RhHg3 in Cmmm, (100) face; ML-BEEF-vdW, on RPBE's structures; adsorption energy ΔE_S calculated with the BEEF-vdW functional: -0.2 eV
RbNa3GeNb2WO12 in R3; ML-r2SCAN meta-GGA; bulk modulus B: 93 GPa
RbPtH in P63cm; ML-r2SCAN+rVV10; hole eff. mass: 2.0 m_e
NaLaS2 in C2/m; ML-r2SCAN meta-GGA; heat of formation: -2.1 eV per atom
Ca2YCu7Pt6Au2 in Immm; ML-r2SCAN meta-GGA; estimated energy band gap: 0.0 eV
Al(001)/polar orthorhombic hafnia-structured ZrO2(110); ML-r2SCAN+rVV10 with HSE06 band edges; electron barrier height: 1.3 eV
crystalline V3Ir on amorphous HfO2 with 7 O/nm² between them; ML-r2SCAN meta-GGA (remark: a learned potential made the glass); ideal work of separation with unrelaxed surfaces: 3.4 J/m²
(ZnO)0.573(Na2O)0.17(WO3)0.257 glass; ML-r2SCAN meta-GGA (remark: a learned potential made the glass); static dielectric constant: 11
In0.5625Ga0.4375As/ZnS0.1875Te0.8125 on Zn0.25Cd0.75Se(001); ML-HSE06+SOC (remark: this method failed a lab check); CBO (ZnS0.1875Te0.8125 relative to In0.5625Ga0.4375As): 1.1 eV
1L-SnO contacted by CoSi2(111); ML-r2SCAN+rVV10 with HSE06 band edges (remark: this method failed a lab check); electron barrier height: 1.6 eV
Al2CrSe4 in P43212; ML-r2SCAN+rVV10; bulk modulus B: 57 GPa
PdGeSe3 in C2/m, selenium-on-germanium antisite defect (Se(Ge)); ML-HSE06 hybrid DFT (remark: further charges may be stable); (0/+) thermodynamic transition level above the valence band edge: 0.6 eV